# Machine-learning estimates (not calculations)

Compound	Symmetry	Case	Functional	Remark	Result
KMgPN4·H2N	Pmn2_1, No. 31	(101) surface plane, from the bulk band edges	ML-r2SCAN+U	-	ionization potential 4.33 eV
Y6InGaAg8S16	R-3m, No. 166	paired In-on-S and S-on-In antisites, charge: 0	ML-r2SCAN meta-GGA	-	energy to exchange two nearby atoms 3.89 eV
trigonal Ni2In3(01-11)/cubic ZnS(110) Schottky contact	-	-	ML-r2SCAN+rVV10 with HSE06 band edges	this method failed a lab check	electron barrier 1.56 eV
CsRbZn2As2	P-3m1, No. 164	-	ML-r2SCAN+rVV10	-	shear modulus 24.8 GPa
β-AlGa0.5In0.5O3/β-Al1.5In0.25Ga0.25O3 interface on β-Al1.5Ga0.5O3(−201)	-	-	an ML model of a dielectric-dependent hybrid with spin–orbit coupling	this method failed a lab check	hole barrier from the first layer into the second 0.45 eV
CuSc2Sb2	P4/mbm, No. 127	-	ML-r2SCAN+rVV10	-	plasma frequency 2.60 eV
Ti3SnN	Cmcm, No. 63	-	ML-r2SCAN meta-GGA	-	bulk modulus 152 GPa
YDS (Y2Si2O7)	C2/m, No. 12	Pd_Y defect	ML-DD-RSH-CAM	further charges may be stable	transition level above valence band (+1/0) 1.89 eV
CaHf4CN4	R-3m, No. 166	-	ML-r2SCAN meta-GGA	-	formation energy -1.75 eV/atom
stack of two LiInBr4O12 monolayers	-	-	ML-r2SCAN+rVV10	this method failed a lab check	work of separation 0.510 J/m²
anti-ThCr2Si2-type Gd2BiO2(103)/rhombohedral CaGa2As2(10-14) Schottky contact	-	-	ML-r2SCAN+rVV10 with HSE06 band edges	this method failed a lab check; 4f levels left out	electron barrier 0.92 eV
amorphous 71SiO2–26.5Al2O3–2.6B2O3 (mol%)	-	-	ML-r2SCAN+rVV10	a learned potential made the glass	formation energy -3.01 eV/atom